compound	space group	case	functional	remark	result
melt-quenched amorphous AlNbSrOx (Al:Nb:Sr = 73:17:10)	-	-	ML-r2SCAN+rVV10	a learned potential made the glass	Young's modulus 123 GPa
Sr3CoAgN2	P42/mmc	-	ML-r2SCAN+rVV10	-	predicted band gap 0.00 eV
tetragonal Tl2PtTe8Se8	P-4b2	-	ML-HSE06	-	predicted band gap 0.88 eV
interface of β-AlxIn1−xGaO3 (x = 0.75) with β-(AlxGa1−x)2O3 (x = 0.625), (−201) orientation, at the in-plane lattice constant of β-Al0.25Ga1.75O3	-	-	an ML model of a dielectric-dependent hybrid+SOC	this method failed a lab check	electron barrier from the first layer into the second 0.52 eV
F-43m InAs(111)A on R-3m AgScO2(0001)	-	-	ML-r2SCAN+rVV10 with HSE06 band edges	-	valence offset (film less substrate) 1.43 eV
BiV2Cl6	P-31m	-	ML-r²SCAN	-	formation energy -1.41 eV/atom
Pbcn MgTe2O5(001)/I-42d CuBS2(110) junction	-	-	ML-r2SCAN+rVV10 with HSE06 band edges	-	valence offset (film less substrate) 0.52 eV
NaSbO3/PbHfO3 on SrTiO3(001)	-	-	an ML model of a dielectric-dependent hybrid+SOC	this method failed a lab check	hole barrier from the first layer into the second -1.65 eV
CaMnO2Br	C2/m	at 300 K	ML-r2SCAN+U	-	isotopically pure lattice thermal conductivity 5.2 W/(m K)
interface between Hf3Ge2 and GaN(10-10)	-	-	ML-r2SCAN with HSE06 band edges	this method failed a lab check	electron barrier 0.66 eV
Fm-3m Rh(111)/Fmmm Rb2P3(011) Schottky contact	-	-	ML-r2SCAN+rVV10 with HSE06 band edges	this method failed a lab check	electron barrier 0.82 eV
melt-quenched amorphous AlSiTiOx (Al:Si:Ti = 51:39:10)	-	-	ML-r²SCAN	a learned potential made the glass	predicted gap with tail states 3.15 eV
tetragonal Ba3Mg3Fe2Ag3As8	I4/mmm	-	ML-HSE06	-	predicted band gap 0.00 eV
ZrB2 on Si(111), with segregated Be	-	-	ML-r2SCAN with HSE06 band edges	this method failed a lab check	electron barrier 0.49 eV
interface between NiSi2 and β-Ga2O3(100)	-	-	ML-r2SCAN with HSE06 band edges	this method failed a lab check	electron barrier 0.45 eV
monoclinic La2YScHg4Se8	C2/m	-	ML-HSE06	-	predicted band gap 1.78 eV
Ca2TlTaO6	P21	-	ML-r²SCAN	without LO-TO splitting	highest zone-center phonon 752 cm-1
interface of β-AlInxGa1−xO3 (x = 0.25) with β-Ga2O3, (−201) orientation, at the in-plane lattice constant of β-Al0.75In0.5Ga0.75O3	-	-	an ML model of a dielectric-dependent hybrid+SOC	this method failed a lab check	hole barrier from the first layer into the second -0.08 eV
hexagonal Er5U10Pt3C12	P-6m2	-	ML-r²SCAN	-	bulk modulus 140 GPa
melt-quenched amorphous Ga–Te (39 at.% Ga and 61 at.% Te)	-	-	ML-r2SCAN+D3	a learned potential made the glass	formation energy -0.27 eV/atom
orthorhombic AlAsS4	I222	-	ML-r2SCAN+rVV10	-	predicted band gap 2.07 eV
PdAg2Zn6	P-62m	-	ML-r²SCAN	-	formation energy -0.12 eV/atom
Ca5MnS6	P4mm	S migration by the interstitial mechanism, path: the easiest	ML-HSE06 on a learned potential's paths	-	migration barrier 0.52 eV
orthorhombic Hf2GaC(130)	Cmcm	-	ML-r²SCAN	-	work function 4.02 eV